# A fitted model's guesses for known or invented materials

ML-r²SCAN with HSE06 band edges run on LaCu2 contact to AlN(0001) (remark: this method failed a lab check) finished: hole barrier = 3.21 eV
ML-r²SCAN with HSE06 band edges run on RhPb contact to Si(110) (remark: this method failed a lab check) finished: hole barrier = 0.50 eV